Calculated results with some random noise added

- wurtzite GaN, C_N-In_Ga complex: approximate HSE06 transition level above valence band (0/-1) 1.68 eV
- HfO2 (Pca21), Si on Hf's site next to Ta on Hf's site: approximate HSE06 (remark: some electrons of Si_Hf–Ta_Hf(-6) may be the host's own; Si_Hf–Ta_Hf(-6) may not be converged; some electrons of Si_Hf–Ta_Hf(-7) may be the host's own; Si_Hf–Ta_Hf(-7) may not be converged; the host may rearrange around Si_Hf–Ta_Hf(-6)) thermodynamic -6/-7 level above the valence band 5.96 eV
- θ-Al2O3, first-neighbour pair formed by an empty O lattice site and the V_O defect: approximate HSE06 location of ε(+2/0) above the valence band edge 3.39 eV